Within ML-HSE06 hybrid DFT, Te-site N in tetragonal BaCd3Te4 (space group I-42m) (remark: further charges may be stable) is found to have a charge-state transition level (0/−1) referenced to the VBM of 0.16 eV.
Within ML-r2SCAN with HSE06 band edges, a N self-interstitial in monoclinic SnZnCaN2 (space group P21/c) (remark: further charges may be stable) is found to have a charge-state transition level (0/−1) referenced to the VBM of 0.80 eV.
Li on Mg's site in MgGe2O5 (space group Pbam) was studied in ML-HSE06 hybrid DFT (remark: further charges may be stable), where its charge-state transition level (0/−1) referenced to the VBM equals 1.03 eV.
A H interstitial defect in triclinic Nb2S9 (space group P-1) was studied in ML-r2SCAN+rVV10 with HSE06 band edges (remark: further charges may be stable), where its charge-state transition level (0/−1) referenced to the VBM equals 0.61 eV.
O-site N in orthorhombic NiBaO2 (space group Cmcm) was studied in ML-HSE06 hybrid DFT (remark: further charges may be stable), where its charge-state transition level (0/−1) referenced to the VBM equals 1.38 eV.
Within ML-HSE06 hybrid DFT, Hg-site Co in orthorhombic BeHg2Te3 (space group Cmc21) (remark: further charges may be stable) is found to have a charge-state transition level (0/−1) referenced to the VBM of 1.05 eV.
A Ti vacancy in monoclinic Sr9Ti3H16C17N10 (space group P21/m) was studied in ML-r2SCAN with HSE06 band edges (remark: further charges may be stable), where its charge-state transition level (0/−1) referenced to the VBM equals 1.03 eV.
Within ML-r2SCAN with HSE06 band edges, an Ag vacancy in monoclinic In2Ag2SeS3 (space group C2) (remark: further charges may be stable) is found to have a charge-state transition level (0/−1) referenced to the VBM of 0.05 eV.
Se-site S in orthorhombic Mg2GeSe4 (space group Pnma) was studied in ML-HSE06 hybrid DFT (remark: further charges may be stable), where its charge-state transition level (0/−1) referenced to the VBM equals 2.64 eV.
Within ML-r2SCAN+rVV10 with HSE06 band edges, a W vacancy in tetragonal WBa2S4 (space group I-42m) (remark: further charges may be stable) is found to have a charge-state transition level (0/−1) referenced to the VBM of 1.00 eV.
N-site S in trigonal Mg2SrN2 (space group P-3m1) was studied in ML-HSE06 hybrid DFT (remark: further charges may be stable), where its charge-state transition level (0/−1) referenced to the VBM equals 3.14 eV.
Within ML-r2SCAN with HSE06 band edges, Pt on O's site in Ca4LaO(BO3)3 (space group Cm) (remark: further charges may be stable) is found to have a charge-state transition level (0/−1) referenced to the VBM of 3.60 eV.
Within ML-HSE06 hybrid DFT, Sb on Sn's site in BaSnSi3O9 (space group P-6c2) (remark: further charges may be stable) is found to have a charge-state transition level (0/−1) referenced to the VBM of 4.54 eV.
Within ML-DD-RSH-CAM, La-site Eu in orthorhombic LaBiBa2Se5 (space group Cmc21) (remark: further charges may be stable) is found to have a charge-state transition level (0/−1) referenced to the VBM of 0.72 eV.
Within ML-DD-RSH-CAM, Al on Pb's site in Pb3GeO5 (space group P21) (remark: further charges may be stable) is found to have a charge-state transition level (0/−1) referenced to the VBM of 3.60 eV.
F on the Cs site in monoclinic CoCuCsF6 (space group C2/c) was studied in ML-DD-RSH-CAM (remark: further charges may be stable), where its charge-state transition level (0/−1) referenced to the VBM equals 4.18 eV.
Ge-site Sb in kesterite-type ZnAg2GeSe4 was studied in ML-r2SCAN with HSE06 band edges (remark: further charges may be stable), where its charge-state transition level (0/−1) referenced to the VBM equals 1.22 eV.
N vacancy in Si3N4 (space group P31c) was studied in ML-DD-RSH-CAM (remark: further charges may be stable), where its charge-state transition level (0/−1) referenced to the VBM equals 3.94 eV.
Ca-site Cu in monoclinic Al2CaBa2As4 (space group C2/m) was studied in ML-HSE06 hybrid DFT (remark: further charges may be stable), where its charge-state transition level (0/−1) referenced to the VBM equals 0.16 eV.
Within ML-HSE06 hybrid DFT, Sn on the Pd site in orthorhombic SnPd3O8 (space group Fdd2) (remark: further charges may be stable) is found to have a charge-state transition level (0/−1) referenced to the VBM of 2.14 eV.
Within ML-r2SCAN with HSE06 band edges, Sb-site C in cubic RuNbSb (space group F-43m) (remark: further charges may be stable) is found to have a charge-state transition level (0/−1) referenced to the VBM of 0.42 eV.
Within ML-r2SCAN with HSE06 band edges, a Ca vacancy in tetragonal ZnCaAsF (space group P4/nmm) (remark: further charges may be stable) is found to have a charge-state transition level (0/−1) referenced to the VBM of 0.00 eV.
Within ML-HSE06 hybrid DFT, interstitial H in Cs4Hf5O12 (space group P-3m1) (remark: further charges may be stable) is found to have a charge-state transition level (0/−1) referenced to the VBM of 3.79 eV.
Cd-site Li in monoclinic CdMgTe2 (space group Cm) was studied in ML-r2SCAN+rVV10 with HSE06 band edges (remark: further charges may be stable), where its charge-state transition level (0/−1) referenced to the VBM equals 0.27 eV.
Within ML-DD-RSH-CAM, Mg on Al's site in Ga3AlO6 (space group R-3) (remark: further charges may be stable) is found to have a charge-state transition level (0/−1) referenced to the VBM of 1.92 eV.
Se-site As in monoclinic RbBSe3 (space group P21/c) was studied in ML-HSE06 hybrid DFT (remark: further charges may be stable), where its charge-state transition level (0/−1) referenced to the VBM equals 0.91 eV.
Se-site N in monoclinic In6Se7 (space group P21/m) was studied in ML-r2SCAN+rVV10 with HSE06 band edges (remark: further charges may be stable), where its charge-state transition level (0/−1) referenced to the VBM equals 0.01 eV.
Within ML-HSE06 hybrid DFT, Bi-site I in orthorhombic Bi2Ru (space group Pnnm) (remark: further charges may be stable) is found to have a charge-state transition level (0/−1) referenced to the VBM of 0.71 eV.
Within ML-DD-RSH-CAM, Mg-site vanadium in monoclinic Zn7MgO8 (space group Cm) (remark: further charges may be stable) is found to have a charge-state transition level (0/−1) referenced to the VBM of 4.55 eV.
Within ML-HSE06 hybrid DFT, Zn on the S site in tetragonal Zn3MgS4 (space group I-42m) (remark: further charges may be stable) is found to have a charge-state transition level (0/−1) referenced to the VBM of 3.17 eV.
Within ML-r2SCAN+rVV10 with HSE06 band edges, Ge on P's site in CdSnAsP (space group I212121) (remark: further charges may be stable) is found to have a charge-state transition level (0/−1) referenced to the VBM of 0.18 eV.
Within ML-r2SCAN+rVV10 with HSE06 band edges, S-site Ir in tetragonal MnNa2GeS4 (space group I-4) (remark: further charges may be stable) is found to have a charge-state transition level (0/−1) referenced to the VBM of 1.96 eV.